# Surrogate-model predictions for possibly hypothetical materials

ML-r2SCAN run on Na₆V₂Sb₄O₁₁ (P6₃mc) finished: predicted bandgap energy = 0.8 eV
ML-r2SCAN run on amorphous SiO2/HfO2 with an oxide layer of Tl, at 3.6×10¹⁴ cations/cm² (remark: a learned potential made the glass; this method failed a lab check; the HfO2 is largely crystalline) finished: ΔVT = -1.16 V
ML-r2SCAN with HSE06 band edges run on GdB₆/c-BN(001) interface (remark: this method failed a lab check; 4f levels left out) finished: n-type barrier height = 2.8 eV
ML-r2SCAN run on Cu₅Te₂F (Cmcm) finished: predicted bandgap energy = 0.0 eV
ML-r2SCAN run on CaZrAs2 (R-3m), (10-14) surface finished: work function φ = 4.1 eV
ML-r2SCAN+rVV10 run on amorphous Ge22Si78 (remark: a learned potential made the glass) finished: Young's modulus = 98 GPa
ML-HSE06 with spin–orbit coupling run on Al0.0625Ga0.9375As0.1875Sb0.8125/Al0.75Ga0.25As0.25Sb0.75 on GaAs(110) (remark: this method failed a lab check) finished: conduction band offset Ec(Al₀.₇₅Ga₀.₂₅As₀.₂₅Sb₀.₇₅) − Ec(Al₀.₀₆₂₅Ga₀.₉₃₇₅As₀.₁₈₇₅Sb₀.₈₁₂₅) = -0.1 eV
ML-r2SCAN run on C₅H₆N₄ (P-1), T/K = 300 finished: κ_lat without phonon-isotope scattering = 2.1 W/mK
ML-HSE06 run on AgNiSbXeF₁₁ (C2/c) finished: high-frequency dielectric constant = 2.5
ML-r2SCAN+U and HSE06 run on BaMn₇O₇F₉ (P1) finished: high-frequency dielectric constant = 3.7
an ML model of the study of adsorption in HSE06+D4 (starting from r2SCAN's structures) run on YTiIrO3 (P4/nmm), (001) surface finished: energy change on hydrogen adsorption using the HSE06 hybrid functional with Grimme's D4 dispersion = -0.5 eV
an ML model of a dielectric-dependent hybrid with spin–orbit coupling run on PbTi₀.₇₅Hf₀.₂₅O₃/Ca₀.₅Ba₀.₅HfO₃ heterojunction on a (001) SrTiO₃ substrate (remark: this method failed a lab check) finished: valence band offset Ev(PbHf₀.₂₅Ti₀.₇₅O₃) − Ev(Ba₀.₅Ca₀.₅HfO₃) = 1.4 eV
ML-r2SCAN+rVV10 on a learned potential's paths run on CsNa₂F₃ (Immm), interstitial Cs (Csᵢ) diffusion, ion charge: 2, path: the easiest finished: migration barrier = 0.2 eV
ML-r2SCAN+rVV10 with HSE06 band edges run on VN(100)/monolayer ZrNCl junction (remark: this method failed a lab check) finished: n-type barrier height = 0.1 eV
ML-r2SCAN with HSE06 band edges run on CuS₂/c-BN(001) interface (remark: this method failed a lab check) finished: n-type barrier height = 3.4 eV
ML-r2SCAN run on ordered K₂Ta₁.₅Nb₁.₅SbO₁₁ (P-1) finished: average electron effective mass = 1.3 m_0
ML-HSE06 with spin–orbit coupling run on GaAs₀.₅₆₂₅P₀.₁₈₇₅Sb₀.₂₅/MgSe heterojunction on a (110) InP substrate (remark: this method failed a lab check) finished: valence band offset Ev(GaAs₀.₅₆₂₅P₀.₁₈₇₅Sb₀.₂₅) − Ev(MgSe) = 2.2 eV
ML-r2SCAN run on SrB₂O₄ (Pnma) finished: hole mass = 3 m_0
ML-r2SCAN+rVV10 with HSE06 band edges run on NaTl-type LiGa(111)/enargite-type Cu₃PSe₄(110) (remark: this method failed a lab check) finished: n-type barrier height = 0.4 eV
ML-r2SCAN+rVV10 with HSE06 band edges run on orthorhombic Y₄C₅(010)/tetragonal Sr₃Ti₂O₇(001) (remark: this method failed a lab check) finished: n-type barrier height = 0.1 eV
ML-r2SCAN+rVV10 run on Al₂O₃–La₂O₃ glass (71 mol% Al₂O₃, 29 mol% La₂O₃) (remark: a learned potential made the glass) finished: Young's modulus = 109 GPa
ML-r2SCAN with hybrid band edges run on amorphous Sc0.9Zr0.1O1.55 on monolayer MoS2 (remark: a learned potential made the glass; this method failed a lab check) finished: ΔEc (barrier for electrons) = 2.7 eV
ML-r2SCAN+U run on KGaO₂ (P4₂/mnm) finished: E_f = -2.0 eV atom⁻¹
ML-r2SCAN+rVV10 with HSE06 band edges run on Ir(100)/monolayer HfSe₂ junction (remark: this method failed a lab check) finished: n-type barrier height = 0.5 eV